Estimates, from a fitted model

Each compound, then its ML-estimated band gap [eV]
Re3Se7I7 is 1.10
Cl$_{6}$K$_{4}$Sn is 4.21
Gd$_{2}$S$_{2.7}$Se$_{0.3}$ (Pnma) is 2.53
Hf$_{2}$O$_{5}$Se$_{2}$Y$_{2}$ (I4/mmm) is 2.62
CuAl$_{0.6}$Ca$_{0.4}$O$_{2}$ is 2.64
Al$_{3}$Cr$_{12}$S$_{26}$Sn$_{4}$ is 1.00
ZnIn$_{2}$Se$_{1.39}$Te$_{2.61}$ is 1.50
Cl$_{3}$H$_{6}$InN$_{2}$ is 4.45
La$_{10}$SSe$_{14}$ is 2.03
Cu$_{2}$GeSe$_{1.93}$S$_{1.07}$ is 1.17
Mn0.7Ni0.3O is 3.33
Zn6As7 is 0.92
Y0.5Sm0.5TaO4 is 4.84
Nd3AsO5Cl2 is 4.07
Se$_{0.2}$Te$_{0.8}$Br$_{4}$ is 2.22
Ca$_{2}$MgN$_{2}$ is 2.44